Surrogate-model predictions

RuO₂ (110) [P4₂/mnm]/C (0001) [P6₃/mmc] stack | estimated r²SCAN+rVV10 | work per unit area to separate the interface into two free surfaces 0.41 J/m2